Machine-learning estimates, not calculations

When Fm-3m PaN(111) on Pm-3m YbHg(111) is calculated with surrogate r2SCAN+rVV10, the W_sep is 2.22 J m-2.
When a P63/mmc AlTi4N3(0001)/Pnma BaSi2O5(100) stack is calculated with surrogate r2SCAN+rVV10 (remark: this method failed a lab check: work of separation), the W_sep is 0.34 J m-2.
When a P-3m1 Rb2PtC2(10-10)/P-3m1 CaI2(0001) stack is calculated with surrogate r2SCAN+rVV10, the W_sep is 0.17 J m-2.
When Pm-3m Pd3Sn(100) on Pbca ZnAs(010) is calculated with surrogate r2SCAN+rVV10 (remark: this method failed a lab check: work of separation), the W_sep is 2.46 J m-2.
We ran surrogate r2SCAN+rVV10 on a Pm-3m CoAl(111)/Fm-3m Pt(100) stack and found that its W_sep is 4.99 J m-2.
We ran surrogate r2SCAN+rVV10 on a P4132 Nb3Al2C(110)/C2/c Cu6Sn5(100) stack and found that its W_sep is 2.9 J m-2.
We ran surrogate r2SCAN+rVV10 on a Pm-3m BaZrO3(100)/I-4 ZnIn2Te4(100) stack and found that its W_sep is 0.39 J m-2.
When a P-3m1 MgBr2(0001)/I41/amd BaCu2O2(100) stack is calculated with surrogate r2SCAN+rVV10, the W_sep is 0.31 J m-2.
We ran surrogate r2SCAN+rVV10 on a Fm-3m HfC(100)/Pbam Y4C5(010) stack and found that its W_sep is 1.87 J m-2.
We ran surrogate r2SCAN+rVV10 on Pbam Bi2Al4O9(001) on Fd-3m Ge(100) and found that its W_sep is 0.81 J m-2.
We ran surrogate r2SCAN+rVV10 on Cd(0001)/Ti-terminated Ti3SiC2(0001) (remark: this method has passed no lab check, and failed one on pairs that react) and found that its W_sep is 3.06 J m-2.
When Fm-3m Co2MnSi(111) on Pm-3m SrHg(110) is calculated with surrogate r2SCAN+rVV10, the W_sep is 2.36 J m-2.
When a Fm-3m Ir(111)/Cmc21 Y3GaO6(110) stack is calculated with surrogate r2SCAN+rVV10 (remark: this method failed a lab check: work of separation), the W_sep is 1.27 J m-2.
We ran surrogate r2SCAN+rVV10 on a P4/nmm PaAs2(001)/P-3m1 Co2AlSi2(01-11) stack and found that its W_sep is 1.9 J m-2.
When a C2/m Ni3Sn4(100)/P63/mmc Ti2AlC(0001) stack is calculated with surrogate r2SCAN+rVV10, the W_sep is 3.83 J m-2.
We ran surrogate r2SCAN+rVV10 on a Cmcm HfGe2(021)/I41/amd TiO2(101) stack (remark: this method failed a lab check: work of separation) and found that its W_sep is 0.58 J m-2.
When a C2/m CuAl(001)/I4/mmm Cs2HgO2(001) stack is calculated with surrogate r2SCAN+rVV10 (remark: this method failed a lab check: work of separation), the W_sep is 0.53 J m-2.
We ran surrogate r2SCAN+rVV10 on an Im-3m Fe(100)/Immm V3B4(001) stack and found that its W_sep is 4.81 J m-2.
When an I4/mmm NbPd3(001)/P4/nmm LaCuOSe(101) stack is calculated with surrogate r2SCAN+rVV10 (remark: this method failed a lab check: work of separation), the W_sep is 2.33 J m-2.
When a Pnma LaBO3(100)/R-3 MgTiO3(01-12) stack is calculated with surrogate r2SCAN+rVV10, the W_sep is 1.31 J m-2.
When a Pm-3m RbCaF3(100)/I4/mmm XeF2(101) stack is calculated with surrogate r2SCAN+rVV10, the W_sep is 0.25 J m-2.
We ran surrogate r2SCAN+rVV10 on a P-3m1 PtSe2(0001)/P21/m Ta2Se3(10-1) stack and found that its W_sep is 0.36 J m-2.
We ran surrogate r2SCAN+rVV10 on Pm-3n W(100) on C2/m Hf2Te(100) and found that its W_sep is 3.11 J m-2.
When Fm-3m LuS(100) on C2/m Sc2Si2O7(110) is calculated with surrogate r2SCAN+rVV10 (remark: this method failed a lab check: work of separation), the W_sep is 1.19 J m-2.
We ran surrogate r2SCAN+rVV10 on Fm-3m CeO2(111) on F-43m GaN(111)A and found that its W_sep is 1.77 J m-2.
We ran surrogate r2SCAN+rVV10 on a P63/mmc Ta2GaC(0001)/Fm-3m RbI(110) stack (remark: this method failed a lab check: work of separation) and found that its W_sep is 0.52 J m-2.
When Im-3m Mo(111) on R-3m Y2C(0001) is calculated with surrogate r2SCAN+rVV10, the W_sep is 2.67 J m-2.
We ran surrogate r2SCAN+rVV10 on a P63/mmc Zn(0001)/Fd-3m ZrMo2(110) stack and found that its W_sep is 3.35 J m-2.
We ran surrogate r2SCAN+rVV10 on a P4/mbm Mo3B2(110)/Pa-3 PdAs2(110) stack and found that its W_sep is 3.57 J m-2.
We ran surrogate r2SCAN+rVV10 on a P-6m2 WC(11-20)/P3121 AlPO4(0001) stack (remark: this method failed a lab check: work of separation) and found that its W_sep is 2.37 J m-2.
When a Pm-3m NiAl(110)/I4/mmm ZrH2(112) stack is calculated with surrogate r2SCAN+rVV10, the W_sep is 2.36 J m-2.
We ran surrogate r2SCAN+rVV10 on a R32 Ni3S2(10-11)/P4/mmm TiAl(001) stack and found that its W_sep is 4.11 J m-2.